Output of a DFT surrogate for materials that may not exist (not simulated directly).

[ML-r2SCAN] cobalt containing dissolved iodine at 900 kelvin: free energy of segregation to grain boundaries = -1.2 eV